Surrogate-model predictions.

Compound	Symmetry	Case	Functional	Remark	Result
Be₁₉ZnSi₃N₆O₁₇	No. 2	-	ML-r²SCAN shifted to the HSE06 gap	-	refractive index at 589 nm 1.79
Hg₄OF₆	No. 186	-	ML-r2SCAN	-	predicted least direct gap 0.50 eV
Nd₃Ti₂Zn₆Ga₃Cu	No. 164	-	ML-r2SCAN	-	mean sound speed 2.86 km/s
amorphous Si64Ca23Zr13 oxynitride with 50% N	-	-	ML-r²SCAN+rVV10	a learned potential made the glass	mean coordination of the cations 4.74
ScZnAl₂	No. 63	-	ML-r2SCAN	-	mean sound speed 4.35 km/s
Pb₂MnNbO₆	No. 87	-	ML-r²SCAN+U	-	lead of parallel spins over the best other order -1 meV per magnetic atom
Pr₂O₂Te	No. 139	-	ML-r2SCAN	-	reflectance below the gap 0.187
Fr₆PtGa₄S₁₀	No. 2	-	ML-HSE06	-	predicted band gap with spin-orbit coupling 3.11 eV
P-4m2 AlInP2(100) [zincblende (110)] on Pbam Bi2Al4O9(100)	-	-	ML-r²SCAN+rVV10 with HSE06 band edges	-	conduction offset (film less substrate) 0.01 eV
Zn₃Ag	No. 3	-	ML-r2SCAN	-	sunlight absorbed by an opaque piece 24.4 %
RbScW₂O₈	No. 15	absolute temperature 300 K	ML-r2SCAN	-	median lifetime (heat carriers) 7.2 ps
Au₃Cu	No. 221	-	ML-r2SCAN	-	longitudinal sound speed 3.30 km/s
Y6MnSi2S14	P3	-	ML-r2SCAN	-	elastic constant (C13) 55 GPa
Na8HfSn3S12	Cmcm	-	ML-r²SCAN+rVV10 and r²SCAN	-	electron polaron binding 69 meV
OZn₂GeSi	No. 107	-	ML-r2SCAN	-	mean sound speed 2.77 km/s
KNaSF₆	No. 149	-	ML-r2SCAN	-	electron mass (in the ab plane) 2.58 m_e
Fe₃In₈Zn	No. 221	-	ML-r2SCAN	-	reflectance (550 nm) 64.0 %
MnCoAs₄	No. 10	-	ML-r2SCAN	-	elastic constant (C13) 47 GPa
MgNi3P4O12	P1	-	ML-r²SCAN+U	-	gap slope with pressure 7 meV/GPa
Sn₁₉.₆W₆.₅Ge₅O₆₈.₈ glass	-	-	ML-r²SCAN with HSE06's shift	a learned potential made the glass; this method failed a lab check	refractive index at 633 nm 1.986
Sr₃Ho₄O₉	No. 155	-	ML-r2SCAN	-	elastic constant (C33) 246 GPa
Cs2TlCa2Br7	I4/mmm	-	ML-r²SCAN shifted to the HSE06 gap + spin-orbit coupling	-	onset of direct absorption at 1 per μm 4.89 eV
Ca₃Ru₂Te₉	No. 71	-	ML-r2SCAN	-	sunlight absorbed by an opaque piece 55.5 %
Ni₂CoRh	No. 225	-	ML-r2SCAN	-	unscreened plasma energy of free electrons 6.55 eV
Sr₆YZr₂In₁₂	No. 63	-	ML-r2SCAN	-	cohesive energy 3.15 eV/atom
EuGd(PO₄)₂	No. 119	-	ML-r2SCAN	-	electron mass (along c) 20.3 m_e
Y4Lu2Hf3Be5Si6	Fm-3m	-	ML-r2SCAN	-	hydrostatic bulk modulus 99 GPa
rhombohedral GeTe(112̄0)/InS(010) heterojunction, coincidence cell 4	-	-	ML-r²SCAN+rVV10 with HSE06 band edges	-	conduction offset (film less substrate) -0.04 eV
Sr3W2O9	C2/c	-	ML-HSE06, of the electrons alone, at long wavelengths	-	refractive index 2.03
CaMg₁₅	No. 187	-	ML-r2SCAN	-	interband ε2 (1.5 eV) 18.9
LaCrAl11	Pmm2	-	ML-r2SCAN	-	reflectance (dip in reflectance) 67.0 %
KNiZnS₂	No. 13	-	ML-r²SCAN shifted to the HSE06 gap	-	refractive index at 589 nm 2.49